ML estimates (not calculations).

formula  space group  case  theory  remark  result
rhombohedral Ba₉Sc₂Si₆O₂₄  R3̄  -  ML-r2SCAN meta-GGA  -  bulk modulus B 90 GPa
O-terminated delafossite-type PdCoO₂(0001)–In(101) interface  -  -  ML-r²SCAN+rVV10  this method failed a lab check  work of separation W_sep 2.55 J/m^2
Y2W2O7(TeO3)2  P-1  at 300 K  ML-r2SCAN meta-GGA  -  isotopically pure κ_ph 2.37 W/(m K)
orthorhombic Pd₈Zn₂S  Immm  -  ML-r2SCAN meta-GGA  -  orientation-averaged linear expansion coefficient α(300 K) 14.2 ×10⁻⁶ K⁻¹
Sc3Ti5Cd2W  P3m1  -  ML-r2SCAN meta-GGA  -  predicted E_gap 0.00 eV
triclinic BaGe₂NbN₅  P1  Nb on the Ge site (Nb_Ge)  ML-DD-RSH-CAM  further charges may be stable  transition level ε(+1/0) measured from the VBM 2.95 eV
monolayer PdS2 on TaN(110)  -  -  ML-r²SCAN+rVV10  -  unrelaxed work of separation W_sep 4.81 J/m^2
cubic Rb₂PbNiF₆  Fm3̄m  (1 0 0) face  ML-r²SCAN+U  -  ionization energy 5.68 eV
Ti9Zn6Au5  P-42m  (001) surface  ML-r2SCAN meta-GGA  -  work function φ 4.29 eV
amorphous Nb₂O₅–SiO₂ (90.5 mol% Nb₂O₅, 9.5 mol% SiO₂)  -  -  ML-r2SCAN meta-GGA  a learned potential made the glass  static k value 22.6
W(100) [Im3̄m]/cubic PbTe(100)  -  -  ML-r²SCAN+rVV10  this method failed a lab check  work of separation W_sep 2.59 J/m^2
tetragonal Sc₂TiAlC  P4/mmm  -  ML-r2SCAN meta-GGA  -  modulus of rigidity (G) 101 GPa
orthorhombic Sc₃BS₆  Cmc2₁  -  ML-r²SCAN+U and PBEsol+U  -  static dielectric constant κ 16.9
β-(Al₀.₂₅Ga₀.₇₅)₂O₃/β-Al₀.₂₅In₀.₂₅Ga₁.₅O₃, strained to β-Al₀.₅Ga₁.₅O₃ (001)  -  -  an ML model of a dielectric-dependent hybrid with spin–orbit coupling  this method failed a lab check  conduction band discontinuity ΔE_c (positive if higher in the second layer) -0.42 eV
rhombohedral NbTiSe₂  R3̄m  -  ML-r²SCAN+rVV10  -  modulus of rigidity (G) 66 GPa
orthorhombic Ca₅Al₂Sb₆  Pbam  -  ML-r²SCAN and r²SCAN+rVV10  -  ion-clamped dielectric constant 11.5